Machine-learning estimates, not calculations

## Hf2Te(100)/BiF3(010) stack
ML-r2SCAN+rVV10 results
remark: this method failed a lab check: work of separation
work of separation per unit area: 1.31 J m⁻²

## P-42m AgIn5Se8(001) on Fd-3m ZnGa2O4(100)
ML-r2SCAN+rVV10 results
work of separation per unit area: 0.61 J m⁻²

## NdMg2(111)/YFeO3(110) stack
ML-r2SCAN+rVV10 results
remark: this method failed a lab check: work of separation
work of separation per unit area: 2.93 J m⁻²

## Ba3SnO(111)/Ta2B(101) stack
ML-r2SCAN+rVV10 results
work of separation per unit area: 2.34 J m⁻²

## Pm-3n Mo3Si(110) on Fm-3m Rh2P(110)
ML-r2SCAN+rVV10 results
work of separation per unit area: 4.26 J m⁻²

## V(110) on tungsten carbide-structured MoC(10−10)
ML-r2SCAN+rVV10 results
remark: this method has passed no lab check, and failed one on pairs that react
interface separation energy: 6.78 J m⁻²

## NiS(10-11)/WN(10-10) stack
ML-r2SCAN+rVV10 results
work of separation per unit area: 0.88 J m⁻²

## BaNb4O6(001)/MoN(10-10) stack
ML-r2SCAN+rVV10 results
work of separation per unit area: 2.06 J m⁻²